Crystal & Space group & System & Theory & Thermal-conductivity-weighted median phonon lifetime [ps] \\
\hline
Ag1 Ca1 O3 Y1 & Cmcm & at 300 K & ML-r2SCAN+rVV10 & 4.3 \\
Bi1 Li1 Se2 & Fd-3m & at 300 K & ML-DFT-r2SCAN & 6.1 \\
K2Bi2Te3S & Fd-3m & at 300 K & ML-r2SCAN+rVV10 & 7.0 \\
F7 Ga3 Li3 Nb1 & I-4 & at 300 K & ML-DFT-r2SCAN & 5.8 \\
CuMnRuO6 & C2/c & at 300 K & ML-r2SCAN+U & 7.9 \\
Bi6 O12 W1 & R-3 & at 300 K & ML-DFT-r2SCAN & 8.3 \\
cesium metatitanate & C2/c & at 300 K & ML-DFT-r2SCAN & 1.78 \\
zirconium oxysulfate & Fmm2 & at 300 K & ML-DFT-r2SCAN & 1.43 \\
F4 Gd2 S1 & R-3m & at 300 K & ML-DFT-r2SCAN & 5.0 \\
Rb1 S4 Sc1 Si1 & P2_12_12_1 & at 300 K & ML-r2SCAN+rVV10 & 3.97 \\
Ag3 As7 S10 Se3 & Pmn2_1 & at 300 K & ML-DFT-r2SCAN & 5.7 \\
Cd1 Fe3 O14 P4 & P2_1/c & at 300 K & ML-r2SCAN+U & 4.8 \\
Ge1 Ni2 O6 Te1 & C2/m & at 300 K & ML-r2SCAN+U & 14.7 \\
ordered Ga0.8Al0.2P & R3m & at 300 K & ML-r2SCAN+rVV10 & 158 \\
Ba3Lu2BC3N9 & Pmma & at 300 K & ML-DFT-r2SCAN & 5.6 \\
Ca5 O10 S9 Sr6 Ti4 & P4/n & at 300 K & ML-DFT-r2SCAN & 3.84 \\
La2O2(O2) & C2/m & at 300 K & ML-DFT-r2SCAN & 10.2 \\
La2TeF4 & R-3m & at 300 K & ML-DFT-r2SCAN & 5.7 \\
Ba2 O6 S1 Ta1 & Fm-3m & at 300 K & ML-r2SCAN+U & 7.5 \\
Cr1 Ge2 Mg1 O6 & P-1 & at 300 K & ML-r2SCAN+U & 12.0 \\
RaSiTeO5F2 & P21/c & at 300 K & ML-DFT-r2SCAN & 7.1 \\
Cs1 Ga1 I1 O5 & P-4m2 & at 300 K & ML-DFT-r2SCAN & 4.4 \\
Cl1 I1 P1 & P-1 & at 300 K & ML-r2SCAN+U & 5.8 \\
Rb2 Si2 Te5 & P2_1/c & at 300 K & ML-r2SCAN+rVV10 & 8.6 \\
Ge3 N5 Y1 & P2_12_12_1 & at 300 K & ML-DFT-r2SCAN & 8.5 \\
Ba9Nd4Te3O24 & P2/m & at 300 K & ML-DFT-r2SCAN & 2.75 \\
samarium oxyfluoride & P4/nmm & at 300 K & ML-DFT-r2SCAN & 4.07 \\
ZnSeO3 & Pnma & at 300 K & ML-DFT-r2SCAN & 2.91 \\
Bi1 O5 Rb1 Sr2 & Immm & at 300 K & ML-DFT-r2SCAN & 4.5 \\
Dy2MnSbO7 & Imma & at 300 K & ML-r2SCAN+U & 8.8 \\
Al1 Ga2 Ru1 & C2/c & at 300 K & ML-DFT-r2SCAN & 11.5 \\